Compound & Functional & Remark & DC dielectric constant \\
\hline
non-crystalline Ge₁₈Si₁₄As₉Te₅₉ (at.%) & ML-r2SCAN & a learned potential made the glass & 17.7 \\
amorphous Sn81Zn19 oxide & ML-r2SCAN & a learned potential made the glass & 14.7 \\
amorphous Ta75Zr12W7Bi6 oxide & ML-r2SCAN & a learned potential made the glass & 19.4 \\
non-crystalline Ge₁₁Sb₆₀Te₁₈Se₁₁ (at.%) & ML-r2SCAN & a learned potential made the glass & 41.8 \\
amorphous Ta66Na27Ge7 oxide & ML-r2SCAN & a learned potential made the glass & 15.4 \\
non-crystalline (In₂O₃)₀.₃₅₁(MgO)₀.₅₂₇(SnO₂)₀.₁₂₂ & ML-r2SCAN & a learned potential made the glass & 14.0 \\
amorphous Si42Zr36Al22 oxynitride with 33% N & ML-r2SCAN & a learned potential made the glass & 13.0 \\
non-crystalline In₂O₃–SnO₂–ZnO (25 mol% In₂O₃, 41.2 mol% SnO₂, 33.8 mol% ZnO) & ML-r2SCAN & a learned potential made the glass & 15.4 \\
non-crystalline (ZnO)₀.₃₆₅(SrO)₀.₂₇₆(BaO)₀.₂₅₄(In₂O₃)₀.₁₀₅ & ML-r2SCAN & a learned potential made the glass & 14.2 \\
amorphous Fe82Mg18 oxynitride with 16% N & ML-r2SCAN & a learned potential made the glass & 14.6 \\
non-crystalline (La₂O₃)₀.₆₆(Al₂O₃)₀.₃₄ & ML-r2SCAN & a learned potential made the glass & 20.4 \\
non-crystalline (Ga₂O₃)₀.₄₆(SiO₂)₀.₂₇₇(TeO₂)₀.₂₆₃ & ML-r2SCAN & a learned potential made the glass & 9.9 \\
non-crystalline (BaO)₀.₆₁(TeO₂)₀.₃₉ & ML-r2SCAN & a learned potential made the glass & 13.3 \\
non-crystalline (HfO₂)₀.₆₈₄(SrO)₀.₁₈₉(Al₂O₃)₀.₀₅₃(ZrO₂)₀.₀₇₄ & ML-r2SCAN & a learned potential made the glass & 16.8 \\
non-crystalline Si₀.₈₁B₀.₁₉O₀.₄₃₉N₀.₉₇₇ & ML-r2SCAN & a learned potential made the glass & 6.70 \\
amorphous Si90Zn6B4 oxide & ML-r2SCAN & a learned potential made the glass & 4.03 \\
non-crystalline (B₂O₃)₀.₃₄₇(Al₂O₃)₀.₃₄₇(ZnO)₀.₃₀₅ & ML-r2SCAN & a learned potential made the glass & 7.01 \\
non-crystalline Sr₁₉As₄₅S₃₆ (at.%) & ML-r2SCAN & a learned potential made the glass & 13.7 \\
non-crystalline (TeO₂)₀.₈₁₇(Ta₂O₅)₀.₁₈₃ & ML-r2SCAN & a learned potential made the glass & 22.9 \\
non-crystalline (La₂O₃)₀.₄₄₄(Al₂O₃)₀.₄₀₇(MgO)₀.₁₄₈ & ML-r2SCAN & a learned potential made the glass & 17.1 \\
non-crystalline (Y₂O₃)₀.₈₄(HfO₂)₀.₁₁₃(Ta₂O₅)₀.₀₄₇ & ML-r2SCAN & a learned potential made the glass & 19.0 \\
non-crystalline La₀.₈₃Sc₀.₁₇O₀.₈₄₆N₀.₄₃₆ & ML-r2SCAN & a learned potential made the glass & 27.7 \\
non-crystalline Nb₀.₅₆Si₀.₄₄O₁.₇₄₄N₀.₃₅₇ & ML-r2SCAN & a learned potential made the glass & 12.8 \\
non-crystalline N₄₄B₄₂H₇C₇ (2.928 g/cc) & ML-r2SCAN & a learned potential made the glass & 8.0 \\
non-crystalline Sr₁₃Ga₈Te₅₉Se₂₀ (at.%) & ML-r2SCAN & a learned potential made the glass & 26.6 \\
amorphous W58Sn23Cu12Ga7 oxide & ML-r2SCAN & a learned potential made the glass & 10.9 \\
non-crystalline (ZrO₂)₀.₈₄(GeO₂)₀.₁₆ & ML-r2SCAN & a learned potential made the glass & 20.8 \\
non-crystalline Ge₄₆Sb₂₄S₃₀ (at.%) & ML-r2SCAN & a learned potential made the glass & 25.4 \\
non-crystalline (SnO₂)₀.₈₇(ZnO)₀.₀₇(SiO₂)₀.₀₆ & ML-r2SCAN & a learned potential made the glass & 14.1 \\
non-crystalline (SnO₂)₀.₆₉(SiO₂)₀.₃₁ & ML-r2SCAN & a learned potential made the glass & 10.7 \\
non-crystalline (Ta₂O₅)₀.₄₁₈(TiO₂)₀.₃₅₅(WO₃)₀.₂₂₇ & ML-r2SCAN & a learned potential made the glass & 19.5 \\
non-crystalline (GeO₂)₀.₄₅₅(HfO₂)₀.₄₀₉(In₂O₃)₀.₁₃₆ & ML-r2SCAN & a learned potential made the glass & 13.3 \\